Output of a DFT surrogate for known or invented materials (not simulated directly):

ML-r²SCAN+U run on Ni(PtO)2(PO4)2·4H2O (I4/m), at 300 K finished: isotopically pure lattice thermal conductivity = 6 W/(m K)
ML-r²SCAN+D3 run on amorphous Sn67S33 (remark: a learned potential made the glass) finished: formation energy = -0.2 eV/atom
ML-r²SCAN run on C8H18N2O4 (#2), 300 K finished: isotopically pure lattice thermal conductivity = 2.1 W/(m K)
ML-r²SCAN0 run on Ra3Mo2O6N2 (#166) finished: energy of formation = -2.3 eV per atom
ML-r²SCAN+rVV10 with HSE06 band edges run on I4/m Ti4O5(001) on P-3m1 MgBr2(0001) (remark: this method failed a lab check) finished: electron barrier = 0.0 eV
ML-r²SCAN run on In2O3 (indium oxide) (#12), (20-1) slab finished: ionization potential = 7.0 eV
ML-r²SCAN+rVV10 run on AuAl2 (111) contact to monolayer ZrS2 finished: unrelaxed work of separation = 1.0 J/m²
ML-PBEsol with spin–orbit coupling run on Ba-Rh-Pt-Bi compound BaRhPtBi2 (#11) finished: resistivity at 300 K = 49 μΩ cm
ML-r²SCAN+rVV10 run on Rh (111)–C-terminated W2C (110) interface (remark: this method failed a lab check) finished: work of separation = 4.0 J/m²
ML-r²SCAN run on KLi6MnAs2S10 (#2) finished: mean electron mass = 4 electron masses
ML-r²SCAN+rVV10 run on Cu-Pt compound CuPt2 (#194) finished: predicted band gap = 0.0 eV
ML-r²SCAN run on Zn9GaAg7 (R3m) finished: predicted band gap = 0.0 eV
ML-r²SCAN run on Cu-Sn-Bi-Pt compound Cu3Sn8Bi6Pt6 (#132) finished: shear modulus = 28 GPa
ML-r²SCAN run on MgCaSi2P4 (#82) finished: static permittivity = 14
ML-r²SCAN+rVV10 with HSE06 band edges run on Au (111) contact to monolayer arsenene (remark: this method failed a lab check) finished: electron barrier = 0.7 eV
ML-r²SCAN+rVV10 run on amorphous B42Na34Si24 oxide (remark: a learned potential made the glass) finished: Young's modulus = 39 GPa
ML-r²SCAN+rVV10 with HSE06 band edges run on R-3m SrNiF6(11-20) on Fm-3m BaO(100) finished: valence offset (film less substrate) = -2.7 eV
ML-r²SCAN with HSE06's shift run on amorphous B0.42Si0.35Al0.23O1.68 (remark: a learned potential made the glass; this method failed a lab check) finished: predicted Tauc gap = 7.3 eV
ML-r²SCAN run on titanium scandium carbide (Ti2ScC) (#11), (210) slab finished: surface energy = 1.8 J/m²
ML-r²SCAN run on amorphous Y50Al27As15Ti8 oxide (remark: a learned potential made the glass) finished: predicted gap with tail states = 3.7 eV
ML-r²SCAN run on film of Zn3Pt on a-Al2O3 (remark: a learned potential made the glass) finished: unrelaxed work of separation = 1.0 J/m²
ML-r²SCAN run on Ni-Cu compound Ni3Cu (#25) finished: plasma frequency = 6.1 eV
ML-HSE06 run on ordered ScI2.25Cl0.75 (#193) finished: predicted band gap = 2.6 eV
ML-r²SCAN run on yttrium magnesium oxide (YMgO3) (#63), (011) slab finished: ionization potential = 5.8 eV